Sr8PdBi5 (I-4), (100)-oriented surface / ML-r²SCAN / E_surf: 0.51 J/m2
Mg4ZnMo4WO20 (C2) / ML-HSE / high-frequency dielectric constant ε∞: 3.75
Ra8Ge7As14Os2O48 (Pa-3) / ML-r²SCAN / enthalpy of formation: -1.81 eV/atom
LaCoO2(O2) (P21/c) / ML-r²SCAN / shear modulus G: 42.7 GPa